C15H16O2S [P-1, no. 2] was studied in ML-r2SCAN+rVV10 shifted to the HSE06 gap, where its direct-transition absorption onset at α = 1 × 10⁴ cm⁻¹ equals 4.00 eV.